YSc2V3Ni15Ru3 in P4/mmm, tetragonal was studied in ML-r2SCAN, where its plasmonic quality factor −ε1/ε2 at 633 nm equals 0.13.
PrCuSi in P63/mmc, hexagonal was studied in ML-r2SCAN, where its plasmonic quality factor −ε1/ε2 at 633 nm equals 0.21.
Ge3AgB in Amm2, orthorhombic was studied in ML-r2SCAN, where its plasmonic quality factor −ε1/ε2 at 633 nm equals 0.07.
Within ML-r2SCAN+rVV10, Cu4Bi5Te5Mo4 in P4/mmm, tetragonal is found to have a plasmonic quality factor −ε1/ε2 at 633 nm of 0.01.
Co7Pd in P-6m2, hexagonal was studied in ML-r2SCAN, where its plasmonic quality factor −ε1/ε2 at 633 nm equals 0.35.
Zn21Ga7Cu8 in P-3, trigonal was studied in ML-r2SCAN, where its plasmonic quality factor −ε1/ε2 at 633 nm equals 0.90.
Within ML-r2SCAN, Ti6AgTe2 in P-62m, hexagonal is found to have a plasmonic quality factor −ε1/ε2 at 633 nm of 0.08.
Y2Ir4AuSi3 in P-4m2 was studied in ML-r2SCAN, where its plasmonic quality factor −ε1/ε2 at 633 nm equals 0.09.
Within ML-r2SCAN, YCaCu10 in Pmmm, orthorhombic is found to have a plasmonic quality factor −ε1/ε2 at 633 nm of 0.99.
Li2MgCu2 in Cm, monoclinic was studied in ML-r2SCAN, where its plasmonic quality factor −ε1/ε2 at 633 nm equals 3.05.
Within ML-r2SCAN, DyCu2Si2 in I4/mmm is found to have a plasmonic quality factor −ε1/ε2 at 633 nm of 0.02.
Within ML-r2SCAN, LaYNb28Ge9B14 in Cmm2 is found to have a plasmonic quality factor −ε1/ε2 at 633 nm of 0.00.
Within ML-r2SCAN, Nb3V3Mg2 in R-3, rhombohedral is found to have a plasmonic quality factor −ε1/ε2 at 633 nm of 0.10.
Within ML-r2SCAN, CaLi2Pd2Sn2 in R-3m, rhombohedral is found to have a plasmonic quality factor −ε1/ε2 at 633 nm of 1.84.
SrCuPdIn in F-43m, cubic was studied in ML-r2SCAN, where its plasmonic quality factor −ε1/ε2 at 633 nm equals 1.53.
Ba2Au4In3 in Cmce was studied in ML-r2SCAN, where its plasmonic quality factor −ε1/ε2 at 633 nm equals 0.75.